Surrogate-model predictions

According to ML-r2SCAN+rVV10, Pnma CaSnO3 (100)/Fm-3m K2Te (110) has an interface separation energy of 0.83 J/m².
According to ML-r2SCAN+rVV10, Im-3m Fe(110) on Pm-3m RuAl(111) has an interface separation energy of 4.24 J/m².